| crystal | symmetry | method | remark | result |
|---|---|---|---|---|
| TiAgKSe3 | #63 | ML-r2SCAN+rVV10 | - | electron effective mass 0.9 m_0 |
| Cu2ScZr8As5P2 | #160 | ML-r²SCAN | - | shear modulus 73 GPa |
| CuAgF4 | #2 | ML-r2SCAN+U and HSE06 | - | ε(0) 7 |
| D019 Ti3Al (10-10)/rhombohedral Ge4As2Te7 (0001) interface | - | ML-r2SCAN+rVV10 with HSE06 band edges | this method failed a lab check | barrier height Φ_Bn 0.1 eV |
| Cu2In2TiZr | #62 | ML-r²SCAN | - | shear modulus 54 GPa |
| orthorhombic OsP2 (010) on top of cubic CsHgF3 (110) | - | ML-r2SCAN+rVV10 | this method failed a lab check | W_sep 1.6 J m-2 |
| a-ZrO2 with a MoSb metal gate, interfacial oxygen 7 nm⁻² | - | ML-r²SCAN | a learned potential made the glass | work of separation W_sep without relaxation 2.0 J m-2 |
| TlKS | #62 | ML-r²SCAN | - | electron effective mass 0.5 m_0 |